# Values estimated by a neural network

We ran ML-r2SCAN meta-GGA on Zr$_{6}$CSb$_{2}$ (Fm-3m) and found that its imaginary part of the interband dielectric function at 2 eV is 17.8.
When ZrRh3Au2 (P-3m1) is calculated with ML-r2SCAN meta-GGA, the imaginary part of the interband dielectric function at 2 eV is 24.8.
We ran ML-r2SCAN meta-GGA on CaAuGa$_{2}$Pd (Imm2) and found that its imaginary part of the interband dielectric function at 2 eV is 15.8.
We ran ML-r2SCAN meta-GGA on Pt$_{5}$Co$_{2}$Ge (Pbam) and found that its imaginary part of the interband dielectric function at 2 eV is 28.1.
When Ba$_{2}$CuSb$_{2}$ (C2/m) is calculated with ML-r²SCAN+rVV10, the imaginary part of the interband dielectric function at 2 eV is 15.1.
When Sc$_{3}$Cu$_{2}$Sn$_{3}$Rh$_{12}$Au$_{12}$ (F-43m) is calculated with ML-r2SCAN meta-GGA, the imaginary part of the interband dielectric function at 2 eV is 19.9.
We ran ML-r2SCAN meta-GGA on Sc4Ca2ZnGa (R-3m) and found that its imaginary part of the interband dielectric function at 2 eV is 14.3.
We ran ML-r2SCAN meta-GGA on RhPtGa (Pnma) and found that its imaginary part of the interband dielectric function at 2 eV is 25.1.
We ran ML-r²SCAN+U on CaCu$_{6}$O$_{8}$ (Fm-3m) and found that its imaginary part of the interband dielectric function at 2 eV is 4.72.
When CeAgZn (P-62m) is calculated with ML-r2SCAN meta-GGA, the imaginary part of the interband dielectric function at 2 eV is 16.7.
We ran ML-r²SCAN+rVV10 on AuAsTe$_{4}$ (C2/m) and found that its imaginary part of the interband dielectric function at 2 eV is 12.4.
We ran ML-r2SCAN meta-GGA on La4Al20Co4Cu3Pd (Cm) and found that its imaginary part of the interband dielectric function at 2 eV is 25.2.
We ran ML-r2SCAN meta-GGA on Mg$_{2}$Ag$_{8}$O (Imm2) and found that its imaginary part of the interband dielectric function at 2 eV is 6.9.
We ran ML-r2SCAN meta-GGA on DyPtAg (P-62m) and found that its imaginary part of the interband dielectric function at 2 eV is 13.1.
We ran ML-r2SCAN meta-GGA on Ca$_{2}$Pd$_{4}$Mg$_{3}$ (Cmce) and found that its imaginary part of the interband dielectric function at 2 eV is 10.1.
We ran ML-r2SCAN meta-GGA on Ru$_{4}$Ga$_{3}$Ge (P4/mmm) and found that its imaginary part of the interband dielectric function at 2 eV is 5.36.
When Pd5Cu (P-62m) is calculated with ML-r2SCAN meta-GGA, the imaginary part of the interband dielectric function at 2 eV is 18.0.
When Pd$_{6}$Sn$_{2}$P (P-62m) is calculated with ML-r2SCAN meta-GGA, the imaginary part of the interband dielectric function at 2 eV is 26.4.
When BaPtRh$_{2}$Si (I4mm) is calculated with ML-r2SCAN meta-GGA, the imaginary part of the interband dielectric function at 2 eV is 17.7.
We ran ML-r2SCAN meta-GGA on Mn7Ga7Cu3SiRh7 (Cm) and found that its imaginary part of the interband dielectric function at 2 eV is 19.0.
When Rb3Cd4 (Cmcm) is calculated with ML-r2SCAN meta-GGA, the imaginary part of the interband dielectric function at 2 eV is 8.5.
We ran ML-r2SCAN meta-GGA on Sn$_{3}$B$_{4}$Pd$_{6}$Ru$_{6}$Rh$_{3}$ (P4/mmm) and found that its imaginary part of the interband dielectric function at 2 eV is 24.1.
We ran ML-r2SCAN meta-GGA on ClCr$_{5}$P$_{3}$ (Cmcm) and found that its imaginary part of the interband dielectric function at 2 eV is 15.9.
When Mg$_{8}$GaGe$_{2}$ (C2/m) is calculated with ML-r2SCAN meta-GGA, the imaginary part of the interband dielectric function at 2 eV is 35.3.